## amorphous indium magnesium gallium tungsten oxide (In0.49Mg0.32Ga0.1W0.09O1.475)
ML-DFT-r2SCAN results
remark: a learned potential made the glass
static dielectric constant: 14.9

## Be4GeTe5 (P3m1, trigonal)
ML-r²SCAN+rVV10 results
formation energy: -0.33 eV per atom

## orthorhombic K2S3(100)/antifluorite K2Te(110) junction
ML-r²SCAN+rVV10 with HSE06 band edges results
valence offset (film less substrate): -0.11 eV

## Fe2YSr2SbS7 (Ima2, orthorhombic), vacancy-mediated strontium self-diffusion, ion charge: 2, path: the easiest
ML-r²SCAN+U on a learned potential's paths results
migration barrier: 1.03 eV

## interface between Fe(110) and rock salt-structured TaC(110)
ML-r²SCAN+rVV10 results
remark: this method failed a lab check
work of separation: 4.75 J/m²

## a-Sb-Se-Al-Si (27 at.% Se, 13 at.% Al and 4 at.% Si, balance Sb)
ML-DFT-HSE06 results
remark: a learned potential made the glass
predicted gap without tail states: 1.52 eV

## Bi2Cu2Zn (Immm), (211) surface
ML-DFT-r2SCAN results
surface energy: 0.41 J/m²

## monolayer PtS2 on PtTe
ML-r²SCAN+rVV10 results
unrelaxed work of separation: 0.34 J/m²